ML-DFT (r2SCAN) gives Cu$_2$HgSiSe$_3$S [Cm, no. 8] (300 K) an isotopically pure κ$_{ph}$ of 1.21 W/m-K.
ML-DFT (r2SCAN) predicts that Li$_2$HfWN$_4$ [Pc, no. 7] (temperature: 300) has a Tr(κ$_L$)/3 of the isotopically pure material at room temperature (BTE, r2SCAN functional) of 11.2 W/m-K.